Surrogate-model predictions

formula & space group & system & functional & result \\
\hline
HfZrO4 & Pc & C on Zr's site next to La on Hf's site, an ordered alloy & ML-estimated HSE06 & Eb for C(Zr)⁰ + La(Hf)⁻¹ ⇌ (C(Zr)-La(Hf))⁻¹ (energy cost of separating the pair) 0.94 eV \\
h-BN & P63/mmc & Cl on N's site next to W on B's site & ML-predicted HSE06 & Eb for EF = Ev + Eg/2 (energy cost of separating the pair) 1.59 eV \\